Rough figures, taken from calculations and perturbed at random

Q: What does approximate HSE06 give for C substituting for Si next to Ge on the Si site in α-quartz SiO2 (space group P3221)?
A: The binding energy (Fermi level at mid-gap) is 0.08 eV.

Q: What does approximate HSE06 give for the La_Hf-Cu_i complex in monoclinic HfO2?
A: The binding energy of the complex formed via La_Hf(-1) + Cu_i(+2) → La_Hf–Cu_i(+1) is 0.68 eV.

Q: What does approximate HSE06 give for Ta substituting for Zr beside C in place of one O atom in baddeleyite (ZrO2) (remark: the host may rearrange around C_O–Ta_Zr(+7); C_O–Ta_Zr(+7) may not be converged; C_O(+6) may not be converged)?
A: The complex binding energy with E_F at the host's own trapped hole's level is -1.09 eV.

Q: What does approximate HSE06 give for chlorine on the tellurium site paired with chlorine at a tellurium site in cubic ZnTe (remark: the host may rearrange around Cl_Te–Cl_Te(-2); the host may rearrange around Cl_Te(-1))?
A: The energy gain upon Cl_Te(-1) + Cl_Te(-1) → Cl_Te–Cl_Te(-2) is -0.1 eV.

Q: What does approximate HSE06 give for interstitial O next to interstitial O in InGaZnO4 (space group P2/m) (an ordered alloy)?
A: The binding energy (positive if they attract) (O_i(+1) + O_i(+1) → O_i–O_i(+2)) is -0.29 eV.

Q: What does approximate HSE06 give for a H atom at an interstitial site beside substitutional Ag on the Si sublattice in diamond cubic Si (space group Fd-3m)?
A: The complex binding energy for total charge 0 is 1.58 eV.

Q: What does approximate HSE06 give for the nearest-neighbour configuration of Zr occupying one Al site and an interstitial H atom in corundum (Al2O3)?
A: The Fermi-level-dependent binding energy at the valence band's top is -0.17 eV.

Q: What does approximate HSE06 give for a Mg_Si substitution next to a S_C substitution in 4H-SiC?
A: The binding energy in the neutral charge state is 5.83 eV.

Q: What does approximate HSE06 give for Al in place of one Zn atom paired with Cu replacing a Zn atom in wurtzite ZnO?
A: The binding energy associated with Al_Zn(+1) + Cu_Zn(0) → Al_Zn–Cu_Zn(+1) is 0.17 eV.

Task: estimate the approximate HSE06 result for a vacant Zn site next to a vacancy on the Zn site in zinc-blende ZnS (space group F-43m) (remark: v_Zn–v_Zn(+1) can rearrange into a lower defect; the host may rearrange around v_Zn–v_Zn(+1); v_Zn–v_Zn can rearrange into a lower defect; the host may rearrange around v_Zn(+1)).
Answer: binding energy (positive if they attract) (v_Zn(0) + v_Zn(+1) → v_Zn–v_Zn(+1)) 1.39 eV

Q: What does approximate HSE06 give for the Ga_Hf-W_Hf pair in HfZrO4 (space group Pc) (an ordered alloy) (remark: a level of Ga_Hf–W_Hf may be missing)?
A: The fixed-charge binding energy (q = -2) is -0.34 eV.

Task: estimate the approximate HSE06 result for the 1NN complex of the Se_P substitutional defect with Sn occupying one In site in zinc-blende InP.
Answer: binding energy (attraction positive) for Se_P(+1) + Sn_In(+1) + e⁻ → Se_P–Sn_In(+1) -0.4 eV

Q: What does approximate HSE06 give for Al in place of one Ge atom next to substitutional Si on the Ge sublattice in alpha-quartz GeO2?
A: The binding energy (positive if they attract) (Al_Ge(+1) + Si_Ge(0) → Al_Ge–Si_Ge(+1)) is -0.31 eV.

Q: What does approximate HSE06 give for the Li_Ga-Be_i complex in wurtzite GaN (remark: Li_Ga–Be_i can rearrange into a lower defect)?
A: The binding energy (positive if they attract) (Li_Ga(-1) + Be_i(+2) → Li_Ga–Be_i(+1)) is 3.23 eV.

Q: What does approximate HSE06 give for the Al_Y-Al_Y pair in cubic Y2O3 (space group Ia-3)?
A: The binding energy (positive if they attract) (Al_Y(0) + Al_Y(+1) → Al_Y–Al_Y(+1)) is 0.26 eV.

Task: estimate the approximate HSE06 result for Ca substituting for La next to a La vacancy in rhombohedral LaAlO3 (remark: the host may rearrange around Ca_La–v_La(0)).
Answer: binding energy in the neutral charge state 1.86 eV

Task: estimate the approximate HSE06 result for one As atom in place of a host Ge atom and C on the Ge sublattice side by side in germanium.
Answer: association energy for As_Ge(+1) + C_Ge(0) + 2 e⁻ → As_Ge–C_Ge(-1) 0.15 eV

Task: estimate the approximate HSE06 result for B on C's site next to S on C's site in C (space group Fd-3m).
Answer: binding energy (positive if they attract) (B_C(-1) + S_C(+1) → B_C–S_C(0)) 1.92 eV

Q: What does approximate HSE06 give for N replacing an As atom paired with a Li atom at an interstitial site in zinc-blende GaAs (remark: the host may rearrange around N_As–Li_i(-1))?
A: The binding energy for E_F pinned at the conduction band's bottom is 0.21 eV.

Task: estimate the approximate HSE06 result for Al at a Si site beside an Al atom occupying a Si site in beta-Si3N4.
Answer: binding energy of the -2 complex -1.05 eV

Task: estimate the approximate HSE06 result for a vacancy of O next to a vacancy of O in hafnon, HfSiO4 (remark: some electrons of v_O(-3) may be the host's own).
Answer: binding energy when E_F lies at the conduction band's bottom -1.5 eV

Q: What does approximate HSE06 give for one Re atom in place of a host Mo atom immediately neighbouring C on the S sublattice in 2H-MoS2 (space group P63/mmc) (remark: the donor level of Re_Mo is probably too deep)?
A: The charge-neutral pair binding energy is 0.65 eV.

Q: What does approximate HSE06 give for the nearest-neighbour pair of Al occupying one In site and Mo at a site normally held by In in bixbyite In2O3?
A: The neutral-state association energy is 0 eV.

Q: What does approximate HSE06 give for the 1NN complex of Ga occupying one Sn site with the Ga-on-Sn substitution in litharge-type SnO?
A: The binding energy (positive if they attract) (Ga_Sn(0) + Ga_Sn(0) → Ga_Sn–Ga_Sn(0)) is 0.88 eV.